Approximate values from a learned model

Task: estimate the ML-r2SCAN+rVV10 with HSE06 band edges result for a MoTe$_2$(001) [P2$_1$/m] contact on AgScO$_2$(0001) [R-3m], coincidence cell 3 (remark: this method failed a lab check).
Answer: barrier height Φ$_{Bn}$ 3.04 eV

Task: estimate the ML-r2SCAN+rVV10 with HSE06 band edges result for Pm-3m SmRh(110) on Im-3 IrP3(100) (remark: this method failed a lab check; 4f levels left out).
Answer: barrier height Φ$_{Bn}$ 1.08 eV

Task: estimate the ML-r2SCAN+rVV10 with HSE06 band edges result for Fm-3m HfB12(100) on Fm-3m Li2O(111) (remark: this method failed a lab check).
Answer: barrier height Φ$_{Bn}$ 2.94 eV

Task: estimate the ML-r2SCAN+rVV10 with HSE06 band edges result for a CuAu(110) [P4/mmm] contact on GaPO$_4$(0001) [P3$_1$21], coincidence cell 2 (remark: this method failed a lab check).
Answer: barrier height Φ$_{Bn}$ 2.79 eV

Task: estimate the ML-r2SCAN+rVV10 with HSE06 band edges result for a Zr$_2$Si(001) [I4/mcm] contact on NiSi$_3$P$_4$(100) [I-42m] (remark: this method failed a lab check).
Answer: barrier height Φ$_{Bn}$ 0.52 eV

Task: estimate the ML-r2SCAN+rVV10 with HSE06 band edges result for a Pd(111) [Fm-3m] contact on GaAs(100) [F-43m] (remark: this method failed a lab check).
Answer: barrier height Φ$_{Bn}$ 1.00 eV

Q: What does ML-r2SCAN+rVV10 with HSE06 band edges give for Cmcm ZrTe5(010) on C2/m Al2O3(100) (remark: this method failed a lab check)?
A: The barrier height Φ$_{Bn}$ is 3.39 eV.

Task: estimate the ML-r2SCAN+rVV10 with HSE06 band edges result for an Au(111) [Fm-3m] contact on Bi$_2$S$_3$(100) [Pnma] (remark: this method failed a lab check).
Answer: barrier height Φ$_{Bn}$ 0.02 eV

Task: estimate the ML-r2SCAN+rVV10 with HSE06 band edges result for Pm-3m TiRe(110) on Amm2 La4O4Se3(110) (remark: this method failed a lab check).
Answer: barrier height Φ$_{Bn}$ 0.43 eV

Task: estimate the ML-r2SCAN+rVV10 with HSE06 band edges result for a Ti$_2$AlC(0001) [P6$_3$/mmc] contact on AgAuF$_4$(110) [I4/mcm] (remark: this method failed a lab check).
Answer: barrier height Φ$_{Bn}$ 1.08 eV

Task: estimate the ML-r2SCAN+rVV10 with HSE06 band edges result for Fd-3m ScNi2(100) on P21/c Ba3As14(011) (remark: this method failed a lab check).
Answer: barrier height Φ$_{Bn}$ 0.86 eV

Q: What does ML-r2SCAN+rVV10 with HSE06 band edges give for an Au(100) [Fm-3m] contact on LaInO$_3$(001) [Pnma], coincidence cell 2 (remark: this method failed a lab check)?
A: The barrier height Φ$_{Bn}$ is 2.31 eV.